Estimates, from a fitted model

Summary
HfIn (P63/mmc)
ML-estimated elastic stiffness c_12: 77 GPa